{"compound": "HfZnN2", "space_group": "P3m1", "system": "temperature: 300", "method": "ML-r2SCAN", "mean lattice thermal conductivity with one isotope of each element at 300 K by the Boltzmann equation in r2SCAN [W/(m K)]": 9}
{"compound": "NdSrGe4", "space_group": "I-4m2", "method": "ML-r2SCAN", "shear modulus [GPa]": 30}
{"compound": "Pd2Th3Ge4", "space_group": "C2/m", "method": "ML-r2SCAN", "shear modulus [GPa]": 53}
{"compound": "a-Al2O3/largely disordered Pb3Ir interface, interfacial oxygen 7 nm⁻²", "method": "ML-r2SCAN", "remark": "a learned potential made the glass; this method failed a lab check", "effective work function [eV]": 4.8}
{"compound": "monolayer Bi2Te3 on Ag(110)", "method": "ML-r2SCAN+rVV10 with HSE06 band edges", "remark": "this method failed a lab check", "electron barrier [eV]": -0.8}
{"compound": "SnCoS (0 1 0) surface", "space_group": "Pca21", "method": "ML-RPBE", "adsorption energy of C by RPBE [eV]": 3.6}
{"compound": "Zn15Zr4Au", "space_group": "P4/mmm", "method": "ML-r2SCAN", "shear modulus [GPa]": 49}
{"compound": "La2OTe2", "space_group": "P21/c", "method": "ML-r2SCAN", "remark": "without LO-TO splitting", "top optical phonon [cm⁻¹]": 373}
{"compound": "melt-quenched amorphous 48SiO2-42TiO2-10ZnO (mol%)", "method": "ML-r2SCAN", "remark": "a learned potential made the glass", "static dielectric constant": 10}
{"compound": "In2AlRbSe5", "space_group": "P-1", "method": "ML-r2SCAN+rVV10", "hole mass [m_e]": 1.7}
{"compound": "WNa2O3", "space_group": "P-3", "method": "ML-optB86b-vdW", "energy of formation [eV per atom]": -2.0}
{"compound": "Nb6MnRu", "space_group": "I4/mmm", "method": "ML-r2SCAN", "shear modulus [GPa]": 64}